Estimates for ideal, clean interfaces

| Compound | Theory | W_sep [J m⁻²] |
|---|---|---|
| Mg(0001) (P6₃/mmc) with a NiB(111) (Cmcm) overlayer | ML-r2SCAN+rVV10 | 2.1 |
| Hf₃Ge₂(100) (P4/mbm) with a Dy(101̄0) (P6₃/mmc) overlayer | ML-r2SCAN+rVV10 | 2.8 |